A fitted model's guesses for real and hypothetical materials (not first-principles results).

When the (100) surface of K2LiFeF6 (space group Fm-3m) is calculated with ML-r²SCAN, the IP is 5.78 eV.